Note: every value here is a machine-learned estimate of the named method's result; none was calculated or measured. Some random noise has been added.

We consider Li_Ge–Sr_Ge in diamond-cubic germanium, for which the ML-DFT-HSE06 binding energy (positive if they attract) (between neutral defects) is about 2.41 eV.
In this work, the complex binding energy (positive if bound) for neutral defects for the Na–Nb complex (Na_{Si}–Nb_{i}) in zinc-blende Si0.5Ge0.5 (ordered alloy) at the ML-DFT-HSE06 level is 2.53 eV.
Applied to the hafnium interstitial added to a cluster of four P substituted next to a vacancy in diamond-cubic Ge (Fd-3m), ML-DFT-HSE06 gives the trap binding energy (last interstitial only, all species neutral, positive if trapped) as 3.3 eV.
The entry for the vacancy-centred Si4V cluster in diamond-cubic germanium (Fd-3m) with an extra chlorine atom between lattice sites attached records the ML-DFT-HSE06 incremental binding energy (separate cluster and interstitial minus the combined complex, all neutral) as 2.63 eV.
In the case of a chromium-on-germanium substitution paired with a sodium-on-silicon substitution (Cr(Ge)–Na(Si)) in zinc-blende SiGe (ordered alloy phase), the E_bind for neutral defects (energy released on pairing) from ML-DFT-HSE06 is 1.84 eV.
The value we adopt for the ML-DFT-HSE06 interstitial detachment energy (cost of moving the added interstitial far from the cluster, all species neutral) of diamond-cubic Ge (Fd-3m) containing interstitial nickel attached to a vacancy with three In on neighbouring lattice sites is 1.2 eV.
For the Pd_i defect held at the dopant-decorated vacancy Te4V in diamond-cubic Ge (Fd-3m) (remark: all defects neutral), the incremental interstitial binding energy at the ML-DFT-HSE06 level of theory is about 1.0 eV.
Applied to a N_Si-Fᵢ pair in zinc-blende SiGe (F4̄3m, chemically ordered alloy), ML-DFT-HSE06 gives the binding energy of the complex (energy released on pairing) for neutral pair from neutral constituents as 1.9 eV.
The ML-DFT-HSE06 prediction for the pair binding energy for neutral pair from neutral constituents (positive if bound) of a complex of a manganese atom occupying a germanium lattice site and an interstitial copper atom in zinc-blende SiGe (alloy with ordered site occupancy) is about 1.75 eV.
For the binding energy (positive if they attract) (between neutral defects) of W on Si's site next to interstitial Pd in zinc-blende SiGe (F-43m, an ordered alloy), ML-DFT-HSE06 yields 2.3 eV.
Using ML-DFT-HSE06, we find that the pair binding energy for neutral defects (> 0 is attractive) for the Ca-Cl pair (Ca$_{Ge}$–Cl$_{i}$) in α-Ge is 1.84 eV.
When a dopant-vacancy complex of composition SeBV in diamond cubic Si (Fd-3m) (remark: all defects neutral) is treated with ML-DFT-HSE06, the total cluster binding energy is 3.5 eV.
For the N-Re pair (N_{Si}–Re_{Si}) in diamond cubic silicon (Fd-3m), the ML-DFT-HSE06 binding energy of the complex for neutral pair from neutral constituents (positive = bound) is 1.6 eV.
